Values estimated by a neural network for real and hypothetical materials (not first-principles results).

Q: What does ML-r2SCAN give for SrAg7Ge2Rh2 in C2/m?
A: The Drude plasma frequency is 4.06 eV.

Q: What does ML-r2SCAN give for CoCrPt6 in No. 123?
A: The Drude plasma frequency is 4.94 eV.